Surrogate-model predictions

ML-estimated HSE06 gives Fe on Si's site next to interstitial Na in α-quartz SiO2 (P3221) a binding energy for (Fe_{Si}–Na_{i})^{1+} from Fe_{Si}^{0} + Na_{i}^{1+} (positive if bound) of 0.19 eV. ML-HSE06 gives P on the N site paired with a Li interstitial defect in hexagonal boron nitride a binding energy for (P_{N}–Li_{i})^{1+} from P_{N}^{0} + Li_{i}^{1+} (positive if bound) of 0.31 eV. surrogate HSE06 predicts that C on the O site paired with Li on the Sn site in rutile tin(IV) oxide (P42/mnm) has a binding energy for (C_{O}–Li_{Sn})^{1+} from C_{O}^{2+} + Li_{Sn}^{1-} (positive if bound) of 5.88 eV. ML-HSE06 gives C on the Al site paired with Te on the O site in sapphire (aluminum(III) oxide) a binding energy for (C_{Al}–Te_{O})^{5+} from C_{Al}^{2+} + Te_{O}^{3+} (positive if bound) of 1.43 eV. estimated HSE06 gives Hf on the Mo site paired with P on the S site in 2H-moly disulfide a binding energy for E_F at the VBM (positive if bound) of 0.4 eV. surrogate HSE06 predicts that Zn on the Ga site paired with a Mn interstitial defect in zincblende gallium monoarsenide has a binding energy for E_F at the VBM (positive if bound) of 0.87 eV. estimated HSE06 predicts that Al on the Hf site paired with Sr on the Hf site in monoclinic hafnium(IV) oxide (P21/c) has a binding energy for (Al_{Hf}–Sr_{Hf})^{0} from Al_{Hf}^{0} + Sr_{Hf}^{0} (positive if bound) of 1.73 eV. surrogate HSE06 gives C on the O site paired with a Na interstitial defect in bixbyite diindium trioxide a binding energy for neutral defects (positive if bound) of 0.06 eV.